Estimated by a model fitted to DFT

According to ML-r²SCAN+rVV10, P6/mmm CoSn(20-21) on Ibam Ti6Ge5(110) has a work of separation of 3.57 J m⁻².

At the ML-r²SCAN+rVV10 level, LaScO3(010) (orthorhombic perovskite structure) covered by Rh(001) (remark: this method failed a lab check: a work of adhesion's change between two substrates) shows a work of separation of 1.69 J m⁻².

At the ML-r²SCAN+rVV10 level, NbAs(103) grown on LaCuO3(11-20) shows a work of separation of 2.22 J m⁻².

According to ML-r²SCAN+rVV10, NbAu2(11-20) grown on RhSi(100) has a work of separation of 3.17 J m⁻².

According to ML-r²SCAN+rVV10, PtAl(100) grown on Mo2N(001) has a work of separation of 2.75 J m⁻².

According to ML-r²SCAN+rVV10, TiIr3(100) grown on Ta2Ni(211) has a work of separation of 6.21 J m⁻².

According to ML-r²SCAN+rVV10, NbIr(110) grown on Ti3AlC2(0001) has a work of separation of 4.99 J m⁻².

According to ML-r²SCAN+rVV10, Hf3Ge(100) grown on BiOCl(001) (remark: this method failed a lab check: work of separation) has a work of separation of 1.07 J m⁻².

At the ML-r²SCAN+rVV10 level, Pd(111) on TaB(101) (CrB structure) (remark: this method has passed no lab check, and failed one on pairs that react) shows a work of separation of 4.61 J m⁻².

At the ML-r²SCAN+rVV10 level, P6/mmm CoSn(0001) on Im-3m Li(110) shows a work of separation of 2 J m⁻².

According to ML-r²SCAN+rVV10, Ta2Se3(10-1) grown on WB(001) has a work of separation of 1 J m⁻².

At the ML-r²SCAN+rVV10 level, PdSb2(111) grown on BaAl2O4(0001) (remark: this method failed a lab check: work of separation) shows a work of separation of 0.88 J m⁻².

At the ML-r²SCAN+rVV10 level, VH2(111) grown on NiTiO3(0001) (remark: this method failed a lab check: work of separation) shows a work of separation of 1.88 J m⁻².

According to ML-r²SCAN+rVV10, Mg(10-11) grown on ScSe(100) has a work of separation of 0.77 J m⁻².

According to ML-r²SCAN+rVV10, Cmcm Pd3Te2(110) on R-3m NaHoS2(0001) (remark: this method failed a lab check: work of separation) has a work of separation of 0.69 J m⁻².

At the ML-r²SCAN+rVV10 level, Li2Te(110) grown on BaO(100) shows a work of separation of 0.48 J m⁻².

According to ML-r²SCAN+rVV10, Nb3Ge(111) grown on Sb2Te2Se(0001) (remark: this method failed a lab check: work of separation) has a work of separation of 2.38 J m⁻².

At the ML-r²SCAN+rVV10 level, Pt2Si3(0001) grown on Ti2AlC(0001) shows a work of separation of 4.3 J m⁻².

According to ML-r²SCAN+rVV10, Cu2CdGeTe4(001) grown on CsPbCl3(100) has a work of separation of 0.34 J m⁻².

According to ML-r²SCAN+rVV10, KNdTe2(10-14) grown on trigonal Si3N4(10-10) has a work of separation of 1.35 J m⁻².

At the ML-r²SCAN+rVV10 level, Pmc21 AlGaN2(010) [wurtzite (10-10)] on I41/amd Mg2NF(101) shows a work of separation of 1.38 J m⁻².

At the ML-r²SCAN+rVV10 level, PdGa(111) grown on TiSi2(010) [Cmcm] shows a work of separation of 3.29 J m⁻².

At the ML-r²SCAN+rVV10 level, ZrGeTe4(010) grown on Ca3SnO(110) shows a work of separation of 0.93 J m⁻².

According to ML-r²SCAN+rVV10, I41/amd YSi2(103) on R-3m RbLuSe2(10-14) (remark: this method failed a lab check: work of separation) has a work of separation of 0.73 J m⁻².